# Predictions of a model fitted to DFT for possibly hypothetical materials (not calculations)

a-C67B33 (density 3.013 g/cm³) / ML-r2SCAN+rVV10 (remark: a learned potential made the glass) / Young's modulus: 595 GPa
a-Se48Sb47As5 / ML-r2SCAN+rVV10 (remark: a learned potential made the glass) / Young's modulus: 21.4 GPa
amorphous Ge62Cr38 oxynitride with 36% N / ML-r2SCAN+rVV10 (remark: a learned potential made the glass) / Young's modulus: 102 GPa
amorphous Mo63Ta37 oxynitride with 77% N / ML-r2SCAN+rVV10 (remark: a learned potential made the glass) / Young's modulus: 152 GPa